Machine-learning estimates, not calculations

According to surrogate r2SCAN+rVV10, Pm-3m TmAu(110) deposited on P6<sub>3</sub>/mmc Mo<sub>2</sub>GaC(10-12) has a work of separation of 2.85 J/m².
At the surrogate r2SCAN+rVV10 level, Pm-3m TbHg(111) on P-3m1 TiSe2(0001) shows a work of separation of 1.93 J/m².
At the surrogate r2SCAN+rVV10 level, Fm-3m InTe(100) deposited on P6/mmm TaB<sub>2</sub>(0001) shows a work of separation of 2.43 J/m².
According to surrogate r2SCAN+rVV10, Pnma SnSe(100) deposited on Fm-3m Ar(110) has a work of separation of 0.15 J/m².
According to surrogate r2SCAN+rVV10, P4<sub>2</sub>/nmc HfO<sub>2</sub>(100) deposited on Fm-3m RbI(100) has a work of separation of 0.67 J/m².
According to surrogate r2SCAN+rVV10, Fm-3m Rh(110) deposited on R-3m Sr<sub>2</sub>NBr(10-14) (remark: this method failed a lab check: work of separation) has a work of separation of 1.78 J/m².
At the surrogate r2SCAN+rVV10 level, Fm-3m Pd(100) deposited on Cmcm YSi(111) shows a work of separation of 4 J/m².
According to surrogate r2SCAN+rVV10, P2<sub>1</sub>/m Nb<sub>2</sub>Se<sub>3</sub>(10-1) deposited on Pnma SrY<sub>2</sub>O<sub>4</sub>(001) (remark: this method failed a lab check: work of separation) has a work of separation of 1.5 J/m².
At the surrogate r2SCAN+rVV10 level, P63/mmc ZrNi3(0001) on P63/mmc Ru(10-11) shows a work of separation of 4.73 J/m².
At the surrogate r2SCAN+rVV10 level, Pm-3m LaSn3(100) on Pm-3m Ti3AlC(100) shows a work of separation of 2.31 J/m².
At the surrogate r2SCAN+rVV10 level, Im-3m W(111) deposited on F-43m BP(110) (remark: this method failed a lab check: work of separation) shows a work of separation of 3.11 J/m².
According to surrogate r2SCAN+rVV10, P6<sub>3</sub>/mmc V<sub>2</sub>AlC(0001) deposited on Fd-3m PrMg<sub>2</sub>(111) has a work of separation of 2.84 J/m².
According to surrogate r2SCAN+rVV10, Pm-3n Nb<sub>3</sub>Sn(111) deposited on P6<sub>3</sub>/mmc Pt<sub>2</sub>B(0001) has a work of separation of 4.11 J/m².
According to surrogate r2SCAN+rVV10, the Al(111)/YSi(111) (CrB type) interface (remark: this method has passed no lab check, and failed one on pairs that react) has a work of separation of 1.74 J/m².
At the surrogate r2SCAN+rVV10 level, C2/m Ga<sub>2</sub>O<sub>3</sub>(100) deposited on Fd-3m MgRh<sub>2</sub>O<sub>4</sub>(100) shows a work of separation of 1.46 J/m².
At the surrogate r2SCAN+rVV10 level, R32 Ni<sub>3</sub>Se<sub>2</sub>(10-11) deposited on I4/mmm Sr<sub>3</sub>Ti<sub>2</sub>O<sub>7</sub>(001) (remark: this method failed a lab check: work of separation) shows a work of separation of 0.62 J/m².